# Predictions of a model fitted to DFT for real and hypothetical materials (not calculations)

Within ML-r²SCAN, triclinic CsTlV₂O₆ [P1̄] is found to have an energy of formation of -2.33 eV per atom.
Nb2CrFeO8 [P212121] was studied in ML-r2SCAN+U, where its energy of formation equals -2.59 eV per atom.
rhombohedral Cs₄CaF₆ [R3̄c] was studied in ML-r2SCAN+rVV10, where its mean electron mass equals 0.48 electron masses.
Within ML-r²SCAN, monoclinic SrMg₂B₁₂O₂₁ [Pm] is found to have a bulk modulus of 95 GPa.